Estimates, from a fitted model

Columns: ML-estimated formation enthalpy [eV/atom]; ML-estimated volume per atom [Å³]
ThP₂O₇: -3.10, 14.49
MgThS₄: -1.73, 21.7
Pt₃Th₇: -0.81, 27.9
Th₃Si₄Ge: -0.65, 21.7
PuSrO₃: -3.45, 15.48
PaS (#225): -1.70, 20.8
Ga₃Th₆P₁₁: -1.26, 21.9
CdU: 0.01, 24.3
Cd₃Th: -0.21, 24.4
NeTh3Tl3: -0.51, 26.9
O₅SU: -2.40, 14.90
Ag₂U₃K₈O₁₄: -2.44, 17.09
TlPuRb₂Cl₆ (#225): -2.10, 35.0
Th₃La₅: -0.02, 36.0
U₁.₉Ti₁.₁O₆: -3.57, 12.62
PaI₄: -1.15, 40.0
NpSb3: -0.52, 26.3
PuS₂: -1.86, 20.7
Th5Si3: -0.72, 25.9
Th₂K₃HO₆: -2.84, 16.52
Th₃Tb₄S₁₂: -2.29, 22.2
U₀.₆₄Ti₂.₃₆O₆: -3.38, 11.48
UCaH₄O₆: -2.18, 10.97
Pt₅Os₆Cr₃Th₃: -0.46, 17.05
AlU₂N₅: -1.48, 13.02
USiTe₄: -0.59, 31.2
La₂Th: -0.01, 36.2
PaSi: -0.59, 21.3
PaScBa₂S₆: -2.23, 25.5
Np₂S₅: -1.55, 20.9
Fe₄Np₃O₁₇: -2.29, 12.82